# A fitted model's guesses (not simulated directly)

ML-r2SCAN+rVV10 run on yttrium fluorocarbonate (Y(CO3)F) in Amm2, (104) surface finished: surface energy = 0.85 J/m²
ML-r2SCAN run on InGa3N4 in P-4m2 finished: estimated band gap = 1.18 eV
ML-r2SCAN+rVV10 with HSE06 band edges run on P63mc ZnO(11-20) on F-43m AlSb(110) finished: valence offset (film less substrate) = -2.22 eV
ML-HSE06 run on Ba5Bi6O8F12 in Immm finished: formation energy = -2.60 eV per atom
ML-r2SCAN with HSE06's shift run on amorphous In0.22Se0.6S0.18 (remark: a learned potential made the glass; this method failed a lab check) finished: estimated Tauc gap = 1.38 eV
an ML model of a learned potential run on amorphous La0.46Si0.45Al0.09O1.725 finished: density = 4.44 g/cm³
ML-HSE06+SOC run on GaAsSb (31.25% Sb)/Al0.1875Ga0.8125As0.8125P0.1875 heterostructure on GaAs(001) (remark: this method failed a lab check) finished: hole barrier from the first layer into the second = 0.65 eV
ML-r2SCAN+rVV10 with HSE06 band edges run on TiAl(101) on La-ended La2SiO5(010) (X1 oxyorthosilicate structure) finished: electron barrier = 1.69 eV
ML-r2SCAN+rVV10 with HSE06 band edges run on PtSe2 (0001)/InN (10-10) Schottky contact (remark: this method failed a lab check) finished: electron barrier = -0.50 eV
ML-r2SCAN+rVV10 run on SrLaCuSe3 in Cmcm (remark: without LO-TO splitting) finished: highest zone-center phonon frequency = 190 cm⁻¹
ML-r2SCAN and r2SCAN+rVV10 run on kaolinite (Al2Si2O5(OH)4) finished: static dielectric constant = 5.06
ML-r2SCAN+rVV10 run on monolayer Sb2Te3 on Hf(10-10) finished: unrelaxed work of separation = 4.42 J/m²